Throughout this document, values are a machine-learned model's estimates of what the named functional would produce, not calculations or measurements. Some random noise has been added.

Based on ML-predicted HSE06, the attachment energy (one extra neutral interstitial joining a neutral cluster, positive if bound) for F at an interstitial site attached to a cluster of three Mg substituted next to a vacancy in silicon is estimated at 3.8 eV.
In this work, the interface segregation energy (lowest-energy interface site minus semiconductor bulk site) for the Be_Si substitutional defect at the plane of contact between WGe2 and Si(110) (remark: an idealized interface) at the ML-predicted r²SCAN level is -1.4 eV.
Here the segregation energy for one N atom in place of a host Ge atom located at the Ge(111)/Ta2C boundary (remark: an idealized interface) is given by ML-predicted r²SCAN as -3.2 eV.
For a nearest-neighbor Cu$_{\mathrm{Si}}$–O$_{\mathrm{C}}$ pair in 4H-SiC, ML-predicted HSE06 gives the association energy for neutral pair from neutral constituents (positive = bound) as 4.6 eV.
In ML-predicted r²SCAN, the dopant segregation energy (positive if the dopant prefers the semiconductor interior to every interface site) associated with Al on the Ge sublattice in the interfacial region of La3Se4/Ge(001) (remark: an idealized interface) is -0.5 eV.
Our ML-predicted HSE06 estimate of the E$_{bind}$ for neutral pair from neutral constituents (positive if bound) for C on B's site next to H on N's site in h-BN (P63/mmc) is 3.8 eV.
The ML-predicted HSE06 number for the binding energy (positive if they attract) (between neutral defects) of Ba on Ge's site next to Ca on Ge's site in diamond-cubic Ge (Fd-3m) is about 2.3 eV.
ML-predicted HSE06 association energy (neutral pair from neutral constituents, energy cost of separating the pair) for interstitial W next to interstitial Zr in zinc-blende SiGe (F-43m, an ordered alloy): 1.16 eV.
